ML estimates for known or invented materials

Within ML-r²SCAN, the (013) surface plane of SrCaCu2Al intermetallic (Imm2) is found to have a surface energy γ of 0.76 J m-2.